Surrogate-model predictions

* tetragonal Ca4As2O(001)/MoSi2-type OsAl2(001) interface: surrogate r2SCAN+rVV10 interfacial work of separation 1.06 J m⁻²